Estimated by a model fitted to DFT

Ce (001) bonded to TaN-terminated ε-TaN-structured TaN (0001); estimated r²SCAN+rVV10 (remark: this method has passed no lab check, and failed one on pairs that react); work of separation 4.04 J/m²
Cmcm HfSi2(010) on R-3m B(01-12); estimated r²SCAN+rVV10 (remark: this method failed a lab check: work of separation); work of separation 4.61 J/m²